Learned estimates of DFT results for real and hypothetical materials

Within ML-r²SCAN0, H9C7N3O4 (P-31m) is found to have an optical dielectric constant of 2.6.
glassy yttrium aluminum silicon oxynitride (Y0.38Al0.33Si0.29O0.84N0.537) was studied in ML-r²SCAN (remark: a learned potential made the glass), where its per-atom formation energy equals -2.6 eV per atom.
Sn(100) bonded to Ni2Si(101) was studied in ML-r²SCAN+rVV10 (remark: this method failed a lab check), where its work of separation (WoS) equals 2.2 J/m2.
Within ML-GGA-PBEsol, VMoFeRu3ZnSi (#129) is found to have a formation enthalpy of -0.3 eV per atom.
Within ML-r²SCAN, a (10-2)-oriented BaCO2 surface (#14) is found to have an ionization potential (IP) of 4.7 eV.
a (101)-oriented PtP2S6 surface (#53) (from the bulk band edges) was studied in ML-HSE06, where its ionization potential (IP) equals 6.6 eV.
Within ML-r²SCAN with HSE06 band edges, a substitutional Zn impurity at the Ga site (ZnGa) in GaAlN2 (#26) (at the defect's most favorable μ limit) (remark: further charges may be stable) is found to have a formation energy for E_F in the middle of the band gap of 1.2 eV.
Within ML-r²SCAN, a-ZrO2 with a crystalline W3ZrC4 metal gate (remark: a learned potential made the glass) is found to have an unrelaxed work of separation of 2.0 J/m2.
Hf2Ga/AlN(10-10) was studied in ML-r²SCAN with HSE06 band edges (remark: this method failed a lab check), where its n-type Schottky barrier height equals 2.4 eV.
Within ML-r²SCAN, Pd2ZrSn (#194) is found to have a ħω_p of 3.9 eV.
monolayer InSe on Cu3Au(111) was studied in ML-r²SCAN+rVV10 with HSE06 band edges (remark: this method failed a lab check), where its n-type Schottky barrier height equals 0.3 eV.
Within ML-r²SCAN, Si at infinite dilution in Zr (#194) is found to have a heat of solution ΔH_sol from the pure element of -1.0 eV.
Within ML-r²SCAN, SrHf4Co4P6 (#131) is found to have a ħω_p of 2.4 eV.
glassy Ge0.47S0.35P0.1Si0.08 was studied in ML-r²SCAN+rVV10 (remark: a learned potential made the glass), where its material density equals 3.7 g/cm3.
YHf12Mg3Ga2Rh6 (#8) was studied in ML-r²SCAN, where its predicted E_gap equals 0.0 eV.
Pr2Co2Al (#15) was studied in ML-r²SCAN (remark: 4f levels left out), where its predicted E_gap equals 0.0 eV.